Machine-learning estimates, not calculations

{"formula": "cubic ZrIr3(111)/fcc Al(111) junction", "xc": "ML-predicted r²SCAN+rVV10", "work of separation W_sep [J/m²]": 4.99}
{"formula": "L12 VRh3(100)/tetragonal ZnGeP2(100) junction", "xc": "ML-predicted r²SCAN+rVV10", "remark": "this method failed a lab check: work of separation", "work of separation W_sep [J/m²]": 3.18}
{"formula": "orthorhombic VB(010)/hexagonal NbB2(0001) junction", "xc": "ML-predicted r²SCAN+rVV10", "work of separation W_sep [J/m²]": 5.81}
{"formula": "P21/c MoO2(10-1) on Cmcm Hf3AlN(001)", "xc": "ML-predicted r²SCAN+rVV10", "work of separation W_sep [J/m²]": 2.8}
{"formula": "rhombohedral Sr3P2O8(01-12)/tetragonal HfO2(100) junction", "xc": "ML-predicted r²SCAN+rVV10", "work of separation W_sep [J/m²]": 1.8}
{"formula": "cubic VN(100)/orthorhombic CsS(101) junction", "xc": "ML-predicted r²SCAN+rVV10", "remark": "this method failed a lab check: work of separation", "work of separation W_sep [J/m²]": 0.53}
{"formula": "rhombohedral PdCoO2(01-15)/orthorhombic YCuS2(100) junction", "xc": "ML-predicted r²SCAN+rVV10", "remark": "this method failed a lab check: work of separation", "work of separation W_sep [J/m²]": 1.28}
{"formula": "Pm-3m NbRh3(111) on P4/mmm MnIr(101)", "xc": "ML-predicted r²SCAN+rVV10", "work of separation W_sep [J/m²]": 5.08}